Machine-learning estimates, not calculations

Pt(001) on CaTiO3(001) (orthorhombic perovskite structure) was studied in estimated r²SCAN+rVV10 (remark: this method failed a lab check: a work of adhesion's change between two substrates), where its interfacial cleavage energy equals 1.29 J m-2.
Within estimated r²SCAN+rVV10, the ZrRh₃(110) (Pm-3m)/Ni₃P(110) (I-4) interface is found to have a work of separation (WoS) of 3.46 J m-2.